Rough figures, taken from calculations and perturbed at random.

As for a complex of a vacancy on the carbon sublattice and carbon-site fluorine in 4H-silicon carbide (P6₃mc, No. 186), the binding energy E_b ((F_C-V_C) (q = +1) from F_C (q = +1) + V_C (q = 0), > 0 is attractive) with approximate hybrid DFT (HSE06) comes out at about 1.82 eV.
With the approximate DFT (r2SCAN) functional, the binding energy E_b ((Mg_Si-Ti_Si) (q = +1) from Mg_Si (q = +1) + Ti_Si (q = 0), > 0 is attractive) for a complex of silicon-site titanium and silicon-site magnesium in 4H-silicon carbide works out to 0.0 eV.
Within the approximate PBE0 approximation, the binding energy E_b ((Sc_Hf-W_Hf) (q = +1) from Sc_Hf (q = -1) + W_Hf (q = +2), > 0 is attractive) for a complex of hafnium-site tungsten and hafnium-site scandium in monoclinic ordered Hf₀.₅Zr₀.₅O₂ (Pc, No. 7, an ordered alloy) takes the value about 0.6 eV.
What does approximate hybrid DFT (HSE06) give for the binding energy E_b ((Al_Si-Si_Hf) (q = -1) from Al_Si (q = -1) + Si_Hf (q = 0), > 0 is attractive) of a complex of a silicon antisite on the hafnium site and silicon-site aluminum in zircon-type hafnium orthosilicate (remark: Al_Si–Si_Hf can rearrange into a lower defect)? 0.84 eV.
Note on a complex of arsenic-site sulfur and gallium-site copper in GaAs (gallium(III) arsenide): binding energy E_b (Fermi energy at mid-gap, > 0 is attractive) with approximate hybrid DFT (HSE06) is about 0.97 eV.
For Nb on Hf's site next to Sc on Hf's site in monoclinic HfO2 (P21/c), we find the approximate DFT (r2SCAN) binding energy E_b ((Nb_Hf-Sc_Hf) (q = -2) from Nb_Hf (q = -1) + Sc_Hf (q = -1), > 0 is attractive) to be -0.14 eV.
If approximate hybrid DFT (HSE06) is used for a complex of hafnium-site silicon and hafnium-site lutetium in monoclinic hafnia (P2₁/c, No. 14), the resulting binding energy E_b ((Lu_Hf-Si_Hf) (q = 0) from Lu_Hf (q = -1) + Si_Hf (q = +1), > 0 is attractive) is 0.36 eV.
In the case of a complex of silicon-site titanium and nitrogen-site carbon in beta-silicon nitride (P6₃/m, No. 176), the binding energy E_b ((C_N-Ti_Si) (q = -1) from C_N (q = -1) + Ti_Si (q = 0), > 0 is attractive) from approximate PBE0 is about 0.1 eV.
For the binding energy E_b ((Cl_S-V_S) (q = +3) from Cl_S (q = +1) + V_S (q = +2), > 0 is attractive) of Cl on S's site next to a vacancy of S in zinc-blende ZnS (F-43m), approximate DFT (r2SCAN) yields -0.62 eV.
Going by approximate hybrid DFT (HSE06), the binding energy E_b ((F_O-La_Hf) (q = 0) from F_O (q = +1) + La_Hf (q = -1), > 0 is attractive) for a complex of hafnium-site lanthanum and oxygen-site fluorine in monoclinic hafnia (P2₁/c, No. 14) should be 0.62 eV.
For a complex of an interstitial fluorine atom and zirconium-site scandium in baddeleyite (zirconium dioxide) (remark: Sc_Zr–F_i can rearrange into a lower defect; F_i can rearrange into a lower defect), the binding energy E_b ((Sc_Zr-Fᵢ) (q = -2) from Sc_Zr (q = -1) + Fᵢ (q = -1), > 0 is attractive) at the approximate hybrid DFT (HSE06) level of theory is -0.1 eV.
Approximate hybrid DFT (HSE06) puts the binding energy E_b (Fermi energy at the valence band edge, > 0 is attractive) for a complex of nitrogen-site oxygen and aluminum-site lithium in AlN (aluminum nitride) at 0.34 eV.
Approximate hybrid DFT (HSE06) binding energy E_b ((C_N-V_O) (q = 0) from C_N (q = 0) + V_O (q = 0), > 0 is attractive) for a complex of a vacancy on the oxygen sublattice and nitrogen-site carbon in orthorhombic Si₂N₂O (disilicon dinitride oxide) (Cmc2₁, No. 36): 0.49 eV.
Property: binding energy E_b ((O_C-P_Si) (q = +1) from O_C (q = 0) + P_Si (q = +1), > 0 is attractive); system: a complex of silicon-site phosphorus and carbon-site oxygen in 3C-silicon carbide (F4̄3m, No. 216); approximate DFT (r2SCAN) value: 0.90 eV.
The approximate DFT (r2SCAN) number for the binding energy E_b ((F_O-Nb_Zr) (q = +1) from F_O (q = +1) + Nb_Zr (q = 0), > 0 is attractive) of a complex of zirconium-site niobium and oxygen-site fluorine in m-zirconium dioxide is 0.15 eV.
For a complex of a vacancy on the zinc sublattice and zinc-site sodium in zinc blende ZnS (F4̄3m, No. 216) (remark: the host may rearrange around Na_Zn–v_Zn(0); Na_Zn–v_Zn can rearrange into a lower defect; the host may rearrange around v_Zn(+1)), the binding energy E_b (Fermi energy at the valence band edge, > 0 is attractive) at the approximate hybrid DFT (HSE06) level of theory is about 0.9 eV.
